These calculated values have been blurred a little, so none is exact.

For the Eb (solute–vacancy, positive = attractive) for vacancy-assisted diffusion of substitutional Au on Cu sites in Cu, the approximate r²SCAN value is 0.2 eV.
Approximate HSE06 | Zr hopping between interstitial positions in HfSiO4 (I4_1/amd, zircon-type, charge state +2) | Em along [0 0 1] | 0.09 eV
Applied to N in place of Ge or Si at the interface of Ge on Si(110) (1.59×10¹⁴ per cm²) (remark: another sort of site lies lower), approximate HSE06 gives the energy change on moving the impurity from bulk germanium to the interface as about -0.63 eV.
The approximate r²SCAN value of the metastable trap level Et − Ev (-2/-3) for Ga on Al's site next to Hf on Al's site in alpha-Al2O3 (R-3c) (remark: some electrons of Ga_Al–Hf_Al(-3) may be the host's own) is 6.58 eV.
For reference, the approximate r²SCAN (VASP, relaxed) electron injection barrier shift for gallium replacing silicon at site 1 (surrounded by 2 Ge and 2 Si) in atomic layer 4 of sample 1 of an amorphous Ti0.50(Si,Ge)0.50 contact on Si0.5Ge0.5 is 0.79 eV.
Method: approximate r²SCAN; property: minimum segregation energy; structure: beryllium in iridium at 900 K; value: -1.17 eV.
Method: approximate r²SCAN; property: energy change on moving the impurity from bulk silicon to the interface; structure: the Si0.5Ge0.5/Si(111) heterojunction with Sb on an interfacial Ge or Si site (0.65×10¹⁴ cm⁻²) (remark: the alloy is an ordered stand-in); value: about 0.06 eV.
Density functional theory with approximate r²SCAN with hybrid band edges puts the conduction-edge offset (Y0.9Er0.1O1.5 relative to 4H-SiC) for an a-Y0.9Er0.1O1.5/4H-SiC gate stack (remark: a learned potential made the glass; this method failed a lab check: barrier for electrons; 4f levels left out) at about -0.52 eV.
The approximate r²SCAN value of the relative energy of the most stable configuration found at 4.57 Å separation (q = -1, closest pair set to zero) for F on the O site adjacent to Mg on the Zr site (F_{O}–Mg_{Zr}) in monoclinic ZrO2 (P2_1/c) is 0.72 eV.
